# Predictions of a model fitted to DFT for real and hypothetical materials

ML-r2SCAN run on Ca2Rh5GaB2 in Cm, (111) surface finished: surface energy = 1.7 J m⁻²